# Neural-network predictions for real and hypothetical materials (not first-principles results)

triclinic Ba2C2I5Y2 [P-1] by ML-r2SCAN+rVV10 => plasma frequency 1.5 eV
Ir(111) on TaB(111) (CrB structure) by ML-r2SCAN+rVV10 (remark: this method failed a lab check) => work of separation 5.4 J/m²
cubic VH2 (111)/orthorhombic Cu2MgSiSe4 (010) stack by ML-r2SCAN+rVV10 (remark: this method failed a lab check) => work of separation 0.6 J/m²
Ni2InRuO6 [Fmmm] by ML-DFT (r2SCAN) => hole mass 2.3 m_e
tetragonal InNb2Ru3 [P4/mmm] by ML-DFT (r2SCAN) => plasma frequency 3.3 eV
Ba2TiS3O13 [P2/c], (010) surface by ML-r2SCAN+U => surface energy 0.4 J/m2
CuTe/Ge (110) Schottky junction by ML-r2SCAN with HSE06 band edges (remark: this method failed a lab check) => electron barrier 0.5 eV
LiCaInF6 [P312] by ML-DFT (r2SCAN) => mean electron mass 0.7 m_e
amorphous Al28.8Hf14.2O27.9N29.1 by ML-r2SCAN+rVV10 (remark: a learned potential made the glass) => formation energy -2.4 eV/atom
Os (0001) on a PbF2 (111) substrate by ML-r2SCAN+rVV10 (remark: this method failed a lab check) => work of separation 0.9 J/m²
monoclinic KSe3Ta3 [P2_1/m] by ML-DFT (r2SCAN) => bulk modulus 44 GPa
Fe3Ag on an amorphous ZrO2 substrate by ML-DFT (r2SCAN) (remark: a learned potential made the glass; this method failed a lab check) => effective work function 4.1 eV
monolayer α-In2Se3 (tetrahedral In down) on VSe2 by ML-r2SCAN+rVV10 with HSE06 band edges (remark: this method failed a lab check) => electron barrier 1.1 eV
Na5BrCl4 [C2/m] by ML-r2SCAN+rVV10 => hole mass 2.6 m_e
amorphous Mg17.2Sn12.7In11O59.1 by ML-r2SCAN+rVV10 (remark: a learned potential made the glass) => Young's modulus 124 GPa
monoclinic Ce2K2PuS6 [C2/m] by ML-r2SCAN+rVV10 => bulk modulus 34 GPa
In0.125Al0.875As0.25Sb0.75/In0.75Ga0.25As0.75Sb0.25 heterojunction, pseudomorphic on In0.75Al0.25As(110) by ML-HSE06 + spin-orbit coupling (remark: this method failed a lab check) => hole barrier from the first layer into the second -0.1 eV
Ca2AgPaS5 [Cmc21], (010) surface by ML-r2SCAN+rVV10 => surface energy 0.6 J/m2
triclinic Co2F11NiRb3 [P-1] by ML-hybrid DFT (HSE06) => predicted band gap 3.3 eV
monoclinic Eu2F5 [C2/c] by ML-DFT (r2SCAN) => energy of formation -3.9 eV/atom
amorphous B2Hf2O5/4H-SiC by ML-r2SCAN with hybrid band edges (remark: a learned potential made the glass; this method failed a lab check) => electron barrier 1.5 eV
Cu(111) on NaF(001) (rock salt structure) by ML-r2SCAN+rVV10 with HSE06 band edges => electron barrier 4.3 eV
amorphous indium-titanium-gallium-antimony (31 at.% In, 20 at.% Ti, 13 at.% Ga and 36 at.% Sb) by ML-r2SCAN+rVV10 (remark: a learned potential made the glass) => Young's modulus 50 GPa
P4/nmm LaCuOSe(100) on Pna21 CdP2(010) by ML-r2SCAN+rVV10 with HSE06 band edges => valence offset (film less substrate) -0.1 eV